# ML estimates (not simulated directly)

At the ML-r²SCAN level, PrBrO2F2 in Pca21 shows an electron Fröhlich coupling constant of 7. At the ML-r2SCAN+rVV10 and r2SCAN level, LiGaBr3 in P21/m, no. 11 shows an electron Fröhlich coupling constant of 4. At the ML-r²SCAN level, Sr2LaTaO6 in R-3 shows an electron Fröhlich coupling constant of 3.1. At the ML-r²SCAN level, AgAlSn3O8 in P-1, no. 2 shows an electron Fröhlich coupling constant of 1.5. According to ML-r²SCAN, K4Mg3O5 in C2/c, no. 15 has an electron Fröhlich coupling constant of 3.0. According to ML-r2SCAN+rVV10 and r2SCAN, SiTeSe in P21/c, no. 14 has an electron Fröhlich coupling constant of 0.5. At the ML-r2SCAN+rVV10 and r2SCAN level, BiTeCl in Pnma, no. 62 shows an electron Fröhlich coupling constant of 1.3. At the ML-r²SCAN level, Sr2TeP2PdAuO13 in C2/m, no. 12 shows an electron Fröhlich coupling constant of 7. At the ML-r²SCAN level, Mg5NiPt2O10 in C2/c, no. 15 shows an electron Fröhlich coupling constant of 2.5. According to ML-r²SCAN, AgBSeS in Cc, no. 9 has an electron Fröhlich coupling constant of 0.4. At the ML-r²SCAN level, KPaTiO5 in P21, no. 4 shows an electron Fröhlich coupling constant of 10. At the ML-r2SCAN+rVV10 and r2SCAN level, NaBiCl4 in P2/c shows an electron Fröhlich coupling constant of 4. According to ML-r²SCAN, Ti3Sn7O20 in Cmmm, no. 65 has an electron Fröhlich coupling constant of 3.2. According to ML-r²SCAN, SrNa2TiS4 in I222, no. 23 has an electron Fröhlich coupling constant of 4. According to ML-r²SCAN, Ca9HfU3ZnN14 in I-42d, no. 122 has an electron Fröhlich coupling constant of 5. According to ML-r²SCAN, K2Re3S6 in C2/c, no. 15 has an electron Fröhlich coupling constant of 1.5. At the ML-r²SCAN level, NaLi(NH2)2 in P6222 shows an electron Fröhlich coupling constant of 2.9. At the ML-r2SCAN+rVV10 and r2SCAN level, SrCaCuSb in F-43m, no. 216 shows an electron Fröhlich coupling constant of 0.21. According to ML-r2SCAN+rVV10 and r2SCAN, Cs7GdIn2S8 in P-1, no. 2 has an electron Fröhlich coupling constant of 3.2. At the ML-r²SCAN level, Sr6AlInAs6 in C2/c shows an electron Fröhlich coupling constant of 1.0. According to ML-r2SCAN+rVV10 and r2SCAN, Hg2WO4 in C2/c, no. 15 has an electron Fröhlich coupling constant of 2.0. According to ML-r²SCAN, CsTa4N7 in Pnma, no. 62 has an electron Fröhlich coupling constant of 1.7. At the ML-r2SCAN+rVV10 and r2SCAN level, AgGaSnSe4 in I-4, no. 82 shows an electron Fröhlich coupling constant of 0.35. At the ML-r²SCAN level, Mg2InSbO6 in R3, no. 146 shows an electron Fröhlich coupling constant of 1.4.